AlGa2PdMg3Si2 [Amm2, orthorhombic] by ML-r2SCAN -> ε2^inter(0.5 eV) 21.7
Al2CuAgTe4 [I-42m, tetragonal], 300 K by ML-r2SCAN+rVV10 -> phonon frequency at which cumulative κ_lat reaches 50% of the total 32.9 cm⁻¹
RhPt8RuTa10 [P4/mmm, tetragonal] by ML-r2SCAN -> stiffness coefficient c11 477 GPa
Pt3Sn(111) on TiO2(110) (rutile structure) by ML-r2SCAN+rVV10 -> metal–substrate distance 2.08 Å
amorphous Co67Al25B8 oxide by ML-r2SCAN+rVV10 (remark: a learned potential made the glass) -> average bond length 1.896 Å
β-Mo2ZrO8, 300 K by ML-r2SCAN -> heat-capacity-weighted anharmonic linewidth (% of frequency) 2.72
CoSnZr [Amm2, orthorhombic] by ML-r2SCAN -> magnetic moment 0.001 μB per atom
Sc2CrTeO8 [Cmmm] by ML-r2SCAN -> first-moment Debye temperature 763 K
Ca2Pd4CuAs3 [P63/mcm] by ML-r2SCAN -> ε2^inter(0.75 eV) 30.1
Pt4CuSi [C2/m] by ML-r2SCAN -> stiffness coefficient c33 311 GPa
Ni3Te2SO12 [Pmmn, orthorhombic], 300 K by ML-r2SCAN+U -> phonon frequency at which cumulative κ_lat reaches 50% of the total 52.2 cm⁻¹
CrHf35Sb23 [Pca2_1, orthorhombic] by ML-r2SCAN -> product of electrical resistivity ρ and carrier mean free path λ 33.4 ×10⁻¹⁶ Ω m²
Sn2Ge3Mo10Se10S20 [P-1, triclinic] by ML-r2SCAN+rVV10 -> K 30 GPa
KRb2Co3C6O18 [P2/c] by ML-r2SCAN+U -> energy of the lowest non-ferromagnetic order relative to the ferromagnetic state -5 meV per magnetic atom
Rh(111) on B2O3(01−11) (trigonal boria structure) by ML-r2SCAN+rVV10 -> metal–substrate distance 2.29 Å
ZnHgF [Pmn21] by ML-r2SCAN -> first-moment Debye temperature 275 K